ML-r²SCAN+U gives RbTlCu2O2 (P-4m2) an ε(0) of 9.4.
ML-DFT (r2SCAN) gives Y6Mg6Pd2Pt3Rh (Pmmn) a plasma energy of 3.26 eV.
ML-r²SCAN+rVV10 gives ordered Pd2In0.5Al0.5 (Pmn2_1) a predicted band gap of 0.00 eV.
ML-DFT (r2SCAN) predicts that Ba solute in Cu at 450 K has a free energy of solute segregation to grain boundaries of -2.33 eV.
ML-DFT (r2SCAN) gives crystalline vanadium nitride deposited on a-HfO2 (remark: a learned potential made the glass; this method failed a lab check) a gate electrode EWF of 4.07 eV.
an ML model of a learned potential gives a-Ga0.93La0.07O1.5 a density of 4.46 g cm⁻³.
ML-DFT (r2SCAN) predicts that Zr2Tl (I4/mcm) has a shear modulus of 43.7 GPa.
ML-r²SCAN+rVV10 predicts that amorphous Si71C29 at 2.208 g/cm³ (remark: a learned potential made the glass) has a modulus of elasticity of 123 GPa.
ML-r²SCAN+rVV10 gives tungsten(110)/B-ended dimolybdenum boride (001) (CuAl2 structure) (remark: this method failed a lab check) a reversible work per unit area to separate the interface into two free surfaces of 5.62 J/m2.
ML-r²SCAN+rVV10 with HSE06 band edges gives 1L-BiOCl contacted by niobium(100) (remark: this method failed a lab check) an E_c − E_F at the interface of -0.59 eV.
ML-DFT (r2SCAN) gives the (11-20) surface plane of LaAlF6 (R-3) (from the bulk band edges) an E_vac − E_VBM of 10.15 eV.
ML-hybrid DFT (HSE06) predicts that Ca3Se2O9 (C2/c) has an ε(0) of 16.2.
ML-RPBE predicts that the (010) surface plane of Sc5H6S2 (P2_1) has an E_ads(H) from RPBE of -0.52 eV.
ML-DFT-PBEsol gives MnNi2Sn3 (Cmmm) a room-temperature resistivity of 23.6 μΩ cm.
ML-DFT (r2SCAN) predicts that the (021) surface plane of CoRhGe (Cmcm) has a workfunction of 4.65 eV.
ML-DFT (r2SCAN) gives the (121) surface plane of HgGa2SiAs4 (I-4) a surface energy γ of 0.64 J/m2.
ML-hybrid DFT (HSE06) predicts that CsRbHgCl4 (P2_1/m) has an optical permittivity ε_opt of 2.72.
ML-DFT (r2SCAN) predicts that PdTi deposited on a-HfSiO4 (remark: a learned potential made the glass; this method failed a lab check) has a gate electrode EWF of 4.12 eV.
ML-DFT (r2SCAN) predicts that Al5Fe2Co13 (P63cm) has an E_form of -0.21 eV atom⁻¹.
ML-r²SCAN with HSE06 band edges predicts that the In2AsP(001)/TiCu2Al interface (remark: this method failed a lab check) has an E_c − E_F at the interface of -0.17 eV.
ML-r²SCAN+U predicts that Ba3PdO5 (I4/mcm) has a shear modulus of 35.9 GPa.
ML-HSE06 + SOC gives the GaAs0.9375P0.0625/GaAs0.75Sb0.25 heterojunction, pseudomorphic on GaAs(001) (remark: this method failed a lab check) an E_c(GaAs0.75Sb0.25) - E_c(GaAs0.9375P0.0625) of 0.00 eV.
an ML model of the study of a defect (r²SCAN, against HSE06's band edges) gives Zn_i in KSb3O4Br2 (Amm2) (remark: further charges may be stable) a ΔH_f of the defect at E_F = E_VBM + E_g/2 in its most favorable growth limit of 2.08 eV.
ML-DFT (r2SCAN) predicts that the (011) surface plane of Y2Rh3Al5 (Ibam) has a surface energy γ of 1.56 J/m2.